ML estimates:

ML-r²SCAN+rVV10 run on VIr2B7 (Cc) finished: estimated band gap = 0.0 eV
ML-DFT (r2SCAN) run on Li3Be2Y3Te8 (P-4) finished: shear modulus = 22 GPa